According to ML-r2SCAN+rVV10, amorphous In64Si21Zn15 oxide (remark: a learned potential made the glass) has a density of 5.80 g/cm³.

According to ML-DFT-r2SCAN, Mg2Pt3Zn (Cmmm) has a plasma frequency of 6.82 eV.

According to ML-HSE06 + SOC, CdTe/Cd0.9375Mg0.0625Te on Hg0.4375Mg0.5625Te(110) (remark: this method failed a lab check) has an electron barrier from the first layer into the second of 0.06 eV.

At the ML-DFT-r2SCAN level, rhombohedral CuGe$_{64}$ (R$\bar{3}$m) shows a bulk modulus of 69 GPa.